None of the values below was calculated or measured; each is a machine-learned estimate of what the named method would yield. Some random noise has been added.

If ML-estimated HSE06 is used for the defect formed when a single Y vacancy captures an interstitial Ru atom in bixbyite Y2O3 (remark: all defects neutral), the resulting pair binding energy is about 8.86 eV.
ML-estimated HSE06 puts the defect-defect binding energy for one S atom in an interstitial position directly beside a single Ni interstitial in ZrSiO4 (I41/amd) (remark: all defects neutral) at 3.8 eV.
Our ML-estimated r2SCAN estimate of the interface segregation energy (referenced to the dopant inside the semiconductor, negative if the best interface site attracts it) for an interstitial Hf atom where amorphous Y2Zr2O7 meets Si3Ge(001) (remark: an idealized interface; a learned potential made the glass) is -2.7 eV.
Evaluating the interfacial segregation energy for Zn substituting for Si at the buried interface of amorphous Y2O3-covered Si(001) (remark: an idealized interface; a learned potential made the glass) with ML-estimated r2SCAN gives -0.1 eV.
According to ML-estimated r2SCAN, the interfacial segregation energy for Mg substituting for Si at the NiB (relaxed from COD 9008947)/Si(001) interface (remark: an idealized interface) equals -2.47 eV.
Using ML-estimated HSE06, we find that the capture energy (drop in energy on adding one neutral interstitial to the neutral cluster) for the S3V complex in silicon after capturing the Hf interstitial is 2.74 eV.
Result for Ge occupying one Si site at the boundary between Si(111) and a film of MoAl5 (relaxed from COD 1522874) (remark: an idealized interface), ML-estimated r2SCAN level, segregation energy (negative when the best interface site is more stable than a site inside the semiconductor): -0.22 eV.
We report the ML-estimated HSE06 binding energy (energy released when two neutral defects form a neutral pair) for Ta at a site normally held by Si and one Zn atom in an interstitial position in adjacent positions in the SiGe, ordered as zinc blende (the real alloy is random) lattice as 2.9 eV.
